Estimated by a model fitted to DFT

formula & functional & work of separation (WoS) [J/m2] \\
\hline
fcc Pd (100)/orthorhombic Pd$_{3}$B (010) interface & ML-predicted r2SCAN+rVV10 & 2.96 \\